Machine-learning estimates for real and hypothetical materials

bismuth iron titanium oxide (Bi$_{6}$FeTi$_{4}$O$_{18}$) (No. 42) by ML-r2SCAN+U+rVV10 -> bulk modulus 99 GPa
lutetium yttrium vanadium oxide (LuYV$_{2}$O$_{8}$) (No. 119), temperature: 300 by ML-r2SCAN+rVV10 -> mean lattice thermal conductivity with one isotope of each element at 300 K by the Boltzmann equation in r2SCAN 6.1 W/(m K)
Pd, dilute solid solution of aluminum by ML-r2SCAN -> heat of solution from its element -2.68 eV
thorium titanium nitride (ThTiN$_{2}$) (No. 62), Ti/Th site exchange, charge: 0 by ML-r2SCAN -> energy to exchange two nearby atoms 3.54 eV
Ca$_{3}$SbSn$_{3}$ (No. 12) by ML-r2SCAN -> energy of formation -0.70 eV/atom
Cu$_{2}$Al$_{2}$Te$_{3}$Se (No. 5), Ti$_\text{Al}$ defect, at the chemical potential limit most favorable to the defect by ML-r2SCAN+rVV10 with HSE06 band edges (remark: further charges may be stable) -> formation energy with Fermi level in mid gap 1.12 eV
sodium cadmium tungsten oxide (NaCdW$_{4}$O$_{8}$) (No. 46), (110) surface by ML-r2SCAN -> surface energy 1.16 J/m2
lead beryllium tin telluride (Pb$_{7}$BeSn$_{24}$Te$_{32}$) (No. 160) by ML-r2SCAN -> shear modulus 18.9 GPa
platinum iron selenide (PtFeSe) (No. 198), (100) surface by ML-r2SCAN+rVV10 -> work function 4.85 eV
Te$_{0.62}$Ge$_{0.29}$Se$_{0.09}$ glass by an ML model of a learned potential -> density 5.17 g/cm³
francium gadolinium sulfide (FrGdS$_{2}$) (No. 5) by ML-r2SCAN+rVV10 (remark: without LO-TO splitting) -> top optical phonon 272 cm-1
Ca$_{3}$Hf deposited on a-ZrO$_{2}$ by ML-r2SCAN (remark: a learned potential made the glass; this method failed a lab check) -> effective work function 3.55 eV
La4Nb5Te3O24 (P1) by ML-r2SCANh -> static permittivity 27.0
Au$_{2}$O$_{3}$(110) (Fdd2) deposited on CrSBr(001) (Pmmn) by ML-r2SCAN+rVV10 with HSE06 band edges -> valence offset (film less substrate) 0.01 eV
Mg$_{5}$Ga$_{2}$ on InGaAs$_{2}$(110) by ML-r2SCAN -> interface energy 0.18 J/m²
amorphous Sr65La22Si13 oxide by an ML model of a learned potential -> density 4.57 g/cm³
titanium sulfide (TiS$_{3}$) (No. 11), F$_\text{S}$ defect by ML-r2SCAN+rVV10 with HSE06 band edges (remark: further charges may be stable) -> transition level above valence band (+1/0) 0.99 eV
scandium hafnium nitride (Sc$_{2}$HfN) (No. 194) by ML-r2SCAN+rVV10, quasi-harmonic to first order -> mean linear thermal expansion at 300 K by r2SCAN 7.4 10⁻⁶/K
WBS$_{4}$ (No. 4), B$_\text{i}$ defect, at the chemical potential limit most favorable to the defect by ML-r2SCAN+rVV10 with HSE06 band edges (remark: further charges may be stable) -> formation energy with Fermi level in mid gap 2.92 eV
zinc aluminum telluride (Zn$_{3}$Al$_{2}$Te$_{6}$) (No. 146), (10$\bar{1}$1) surface by ML-r2SCAN -> surface energy 0.39 J/m2
Sc$_{2}$Mn$_{2}$V$_{3}$Ni$_{3}$As$_{6}$O$_{29}$ (No. 2) by ML-r2SCAN+U -> mean electron mass 13.6 m_e
magnesium gallium aluminum sulfide (MgGaAlS$_{4}$) (No. 62), neutral V$_\text{S}$ defect, S-rich by ML-r2SCAN -> defect formation energy 2.95 eV
junction between CdS$_{1-x}$Se$_{x}$ (x = 0.9375) and Hg$_{0.6875}$Zn$_{0.25}$Cd$_{0.0625}$Se, coherently strained to (001)-oriented ZnTe by ML-HSE06 + SOC (remark: this method failed a lab check) -> electron barrier from the first layer into the second -0.70 eV
intermetallic RuIr (No. 51), neutral V$_\text{Ir}$ defect, Ir-rich by ML-r2SCAN -> defect formation energy 2.37 eV
B$_{4}$C(010) (Cm) covered by PtGe(001) (Pnma) by ML-r2SCAN+rVV10 with HSE06 band edges (remark: this method failed a lab check) -> electron barrier 2.39 eV
SeI2 (R-3) by ML-r2SCAN+rVV10 -> mean lattice thermal conductivity with one isotope of each element at 300 K by the Boltzmann equation in r2SCAN 0.58 W/(m K)
Ca$_{2}$Ga$_{2}$O$_{5}$(010) (Ima2) covered by TaAs$_{2}$(20$\bar{1}$) (C2/m) by ML-r2SCAN+rVV10 with HSE06 band edges (remark: this method failed a lab check) -> electron barrier 0.94 eV
Bi7Ru3O18 (Cm) by ML-r2SCAN -> estimated band gap 0.36 eV
Hf(P$_{2}$S$_{6}$)$_{2}$ (No. 88) by ML-r2SCAN -> energy of formation -0.51 eV/atom
intermetallic CoNi$_{8}$ (No. 166), (0001) surface by ML-RPBE -> adsorption energy of H by RPBE -0.41 eV
intermetallic Ca$_{2}$CoBi (No. 216), (111) surface by ML-RPBE -> adsorption energy of H by RPBE -0.70 eV
Sr$_{2}$TeCl$_{2}$ (No. 164) by ML-r2SCAN -> bulk modulus 34.0 GPa